Machine-learning estimates, not calculations

Calculations on the nearest-neighbour configuration of As on the C sublattice and the K interstitial in C (Fd-3m) with ML-predicted HSE06 (remark: shallow levels aren't counted) yield a +2/+1 thermodynamic level (from VBM) of 3.52 eV.